| Crystal | Space group | Case | Functional | Anharmonic phonon linewidth as a percentage of phonon frequency (weighted by heat capacity) |
|---|---|---|---|---|
| Co2 In1 Nb2 Sb1 | P4/nmm | evaluated at temperature T = 300 K | ML-r2SCAN meta-GGA | 0.50 |
| F5 O1 Ti1 Y1 | I4mm | evaluated at temperature T = 300 K | ML-r2SCAN meta-GGA | 5.18 |
| Ni2 O6 Ta1 Y1 | R3 | evaluated at temperature T = 300 K | ML-r²SCAN+U | 2.12 |
| Cu1 O6 Sr1 Ti2 | C2/c | evaluated at temperature T = 300 K | ML-r2SCAN meta-GGA | 2.62 |
| Lu2PbS4 | Fd-3m | at 300 K | ML-r²SCAN+rVV10 | 2.32 |
| Ca5Al2Si5N12 | P3 | at 300 K | ML-r2SCAN meta-GGA | 1.94 |
| Cd1 Na2 S4 Sn1 | Pmn2₁ | evaluated at temperature T = 300 K | ML-r2SCAN meta-GGA | 2.46 |
| F3 Mg1 O5 V3 | Amm2 | evaluated at temperature T = 300 K | ML-r²SCAN+U | 1.88 |
| Gd2 In1 O6 Tm1 | I2₁2₁2₁ | evaluated at temperature T = 300 K | ML-r2SCAN meta-GGA | 1.73 |
| SrZn2MoN4 | P21/c | at 300 K | ML-r2SCAN meta-GGA | 2.60 |
| Li1 Lu1 O6 Ti2 | Pmc2₁ | evaluated at temperature T = 300 K | ML-r2SCAN meta-GGA | 3.53 |
| H₈C₆Se₂NO | P4/mmm | evaluated at temperature T = 300 K | ML-r2SCAN meta-GGA | 6.32 |